| Crystal | Space group | Method | Remark | Estimated Eg [eV] |
|---|---|---|---|---|
| Ca3InAuO6 (calcium indium gold oxide) | R3m | ML-evGW0 | - | 3.75 |
| Al3Ca3CuFe4O15 | R3 | ML-HSE06 | - | 1.70 |
| MgIr3 intermetallic | Pm-3m | ML-HSE06 | - | 0.00 |
| Bi6Sb4O15 | C2/c | ML-GW (G0W0 from r²SCAN) | - | 3.53 |
| RaB6Cl8 | Imm2 | an ML model of an optimally tuned hybrid with spin-orbit coupling | - | 6.45 |
| LiGeTe2 | P-1 | ML-G0W0 with spin-orbit coupling | - | 1.29 |
| KAgCrF6 (potassium silver chromium fluoride) | C2 | ML-HSE06 | - | 2.51 |
| TbTiPaO6 (terbium titanium protactinium oxide) | Pmn21 | ML-HSE06 | 4f levels left out | 4.53 |
| HoGaSe2 (holmium gallium selenide) | R-3m | ML-GW (G0W0 from r²SCAN) | 4f levels left out | 1.49 |
| GaAlTe3 (gallium aluminum telluride) | Cc | ML-HSE06 | - | 1.47 |
| C4H8ClLiO2 | P212121 | ML-HSE06 | - | 7.07 |
| Nb3AsS6 | P6322 | ML-HSE06 | - | 0.00 |